Properties predicted by machine learning for possibly hypothetical materials (not simulated directly):

| formula | symmetry | method | predicted bandgap energy [eV] |
|---|---|---|---|
| Sr2Ce4HfN8 | I4/mmm | ML-r2SCAN meta-GGA | 1.09 |